# Values estimated by a neural network for possibly hypothetical materials (not first-principles results)

| Compound | Space group | Case | Theory | Remark | Result |
|---|---|---|---|---|---|
| Ni$_3$Pd$_{10}$Rb$_2$Sb$_{10}$ | P$\bar{1}$, #2 | - | ML-DFT (PBEsol) | - | B$_0$ 70 GPa |
| IrTe$_8$V$_3$ | C2/m, #12 | - | ML-DFT (r2SCAN) | - | shear elastic modulus 15.4 GPa |
| Sr2Pd6AlAs | R-3m | - | ML-DFT (PBEsol) | - | formation energy -0.66 eV per atom |
| Ni$_{14}$Rh$_3$Ti$_2$Zn$_9$Zr$_7$ | C2/m, #12 | - | ML-DFT (r2SCAN) | - | shear elastic modulus 63 GPa |
| AlBa$_2$CuMnO$_5$ | R3m, #160 | (11$\bar{2}$0) face | ML-DFT (r2SCAN) | - | IP 3.07 eV |
| Cr$_3$N$_2$ | C2/m, #12 | - | ML-DFT (r2SCAN) | - | predicted band gap E$_g$ 0.00 eV |
| cubic RbBr (110) grown on rhombohedral YOF (0001) | - | - | ML-r2SCAN+rVV10 with HSE06 band edges | - | valence-band edge of RbBr above that of YOF 0.60 eV |
| BeSe$_4$Zn$_3$ | I$\bar{4}$2m, #121 | (102) face | ML-r2SCAN+rVV10 | - | IP 6.06 eV |
| SrMgTi3O8 | C2/m | Nb on Ti's site | ML-hybrid DFT (HSE06) | further charges may be stable | ε(+/0) − E$_v$ 3.91 eV |
| AcCl$_6$Li$_2$Na | R3, #146 | - | ML-r2SCAN+rVV10 | - | m$_e$* 1.03 m_e |
| O$_2$Ti | C2/c, #15 | V$_{O}$ | ML-hybrid DFT (HSE06) | further charges may be stable | ε(0/-) − E$_v$ 4.64 eV |
| Ga$_9$Sb$_{26}$Se$_{65}$ glass | - | - | ML-r2SCAN+D3 | a learned potential made the glass | formation energy -0.23 eV per atom |